Surrogate-model predictions for possibly hypothetical materials.

When amorphous Y45Zn31Zr24 alloy is calculated with ML-r2SCAN (remark: a learned potential made the glass), the formation energy is -0.1 eV/atom.

We ran ML-r2SCAN on amorphous Co60Zr17B23 alloy (remark: a learned potential made the glass) and found that its formation energy is -0.1 eV/atom.

We ran ML-r2SCAN+rVV10 on amorphous Nb42Mo37Si14Ti7 oxide (remark: a learned potential made the glass) and found that its formation energy is -2.6 eV/atom.

We ran ML-r2SCAN on amorphous Co52Fe24Y24 alloy (remark: a learned potential made the glass) and found that its formation energy is 0.0 eV/atom.

When a-(SiO2)0.701(K2O)0.156(Na2O)0.078(P2O5)0.065 is calculated with ML-r2SCAN+rVV10 (remark: a learned potential made the glass), the formation energy is -2.7 eV/atom.

We ran ML-r2SCAN+rVV10 on amorphous Ga38Si13Te49 (remark: a learned potential made the glass) and found that its formation energy is -0.2 eV/atom.

When amorphous Fe88B9P3 alloy is calculated with ML-r2SCAN (remark: a learned potential made the glass), the formation energy is 0.1 eV/atom.

When a-Ge17As83 is calculated with ML-r2SCAN+rVV10 (remark: a learned potential made the glass), the formation energy is 0.1 eV/atom.

When a-Al0.79Hf0.21O1.488N0.078 is calculated with ML-r2SCAN+rVV10 (remark: a learned potential made the glass), the formation energy is -3.2 eV/atom.

When a-Te0.59Hf0.41O1.769N0.154 is calculated with ML-r2SCAN+rVV10 (remark: a learned potential made the glass), the formation energy is -2.1 eV/atom.

When a-Ag30B29C41 (2.348 g/cm3) is calculated with ML-r2SCAN+rVV10 (remark: a learned potential made the glass), the formation energy is 0.3 eV/atom.

We ran ML-r2SCAN+rVV10 on a-Ge20Si16Te64 (remark: a learned potential made the glass) and found that its formation energy is 0.0 eV/atom.

We ran ML-r2SCAN+rVV10 on a-Ga21Ge17As6Se56 (remark: a learned potential made the glass) and found that its formation energy is -0.4 eV/atom.

We ran ML-r2SCAN+rVV10 on a-(In2O3)0.455(SnO2)0.507(Ga2O3)0.037 (remark: a learned potential made the glass) and found that its formation energy is -1.8 eV/atom.

When amorphous As66Sb15Se19 is calculated with ML-r2SCAN+rVV10 (remark: a learned potential made the glass), the formation energy is 0.1 eV/atom.

When a-Al0.59Si0.41O0.715N0.66 is calculated with ML-r2SCAN+rVV10 (remark: a learned potential made the glass), the formation energy is -2.1 eV/atom.

We ran ML-r2SCAN+rVV10 on a-(SiO2)0.69(CaO)0.22(TiO2)0.09 (remark: a learned potential made the glass) and found that its formation energy is -3.1 eV/atom.

We ran ML-r2SCAN+rVV10 on amorphous Ca89Zn6Si5 oxide (remark: a learned potential made the glass) and found that its formation energy is -2.9 eV/atom.

When a-(Al2O3)0.481(TeO2)0.519 is calculated with ML-r2SCAN+rVV10 (remark: a learned potential made the glass), the formation energy is -2.4 eV/atom.

We ran ML-r2SCAN+rVV10 on a-(TiO2)0.655(Al2O3)0.19(ZrO2)0.155 (remark: a learned potential made the glass) and found that its formation energy is -3.3 eV/atom.

We ran ML-r2SCAN+rVV10 on amorphous Ni72In28 oxide (remark: a learned potential made the glass) and found that its formation energy is -1.5 eV/atom.

We ran ML-r2SCAN+rVV10 on a-Hf25N20O10H45 (2.102 g/cm3) (remark: a learned potential made the glass) and found that its formation energy is -1.4 eV/atom.

We ran ML-r2SCAN on amorphous Fe69Co17Sc14 alloy (remark: a learned potential made the glass) and found that its formation energy is 0.0 eV/atom.

When a-Ga7Ge24Te32Se37 is calculated with ML-r2SCAN+rVV10 (remark: a learned potential made the glass), the formation energy is -0.1 eV/atom.

When a-(Na2O)0.248(B2O3)0.212(SiO2)0.394(ZrO2)0.146 is calculated with ML-r2SCAN+rVV10 (remark: a learned potential made the glass), the formation energy is -2.7 eV/atom.

We ran ML-r2SCAN+rVV10 on a-In47Al14Sb14Te25 (remark: a learned potential made the glass) and found that its formation energy is -0.2 eV/atom.

When a-(BaO)0.562(TiO2)0.315(Al2O3)0.124 is calculated with ML-r2SCAN+rVV10 (remark: a learned potential made the glass), the formation energy is -3.3 eV/atom.

We ran ML-r2SCAN+rVV10 on amorphous Si₀.₈₇Ga₀.₁₃O₁.₉₃₅ (remark: a learned potential made the glass) and found that its formation energy is -2.8 eV/atom.

When a-(HfO2)0.72(SrO)0.15(TiO2)0.13 is calculated with ML-r2SCAN+rVV10 (remark: a learned potential made the glass), the formation energy is -3.7 eV/atom.

We ran ML-r2SCAN+rVV10 on a-(ZrO2)0.611(Bi2O3)0.198(TiO2)0.192 (remark: a learned potential made the glass) and found that its formation energy is -2.9 eV/atom.

We ran ML-r2SCAN on amorphous Co65B29Ta6 (remark: a learned potential made the glass) and found that its formation energy is -0.1 eV/atom.

When a-(SnO2)0.63(GeO2)0.24(ZnO)0.13 is calculated with ML-r2SCAN+rVV10 (remark: a learned potential made the glass), the formation energy is -1.7 eV/atom.